Estimates, from a fitted model

Each compound, then its ML-estimated enthalpy of formation ΔH_f [eV per atom]
Ge0.37RuSi0.63: -0.55
Ca3H12HoRb3: -0.51
NiSc2Ti2: -0.24
dithallium trisulfide (Tl2S3) (Ia-3, No. 206): -0.23
F7InPb2: -2.49
Ca4IO9PrSi2: -3.32
indium trichloride (InCl3): -1.40
GeNiO3 (R-3c, No. 167): -1.72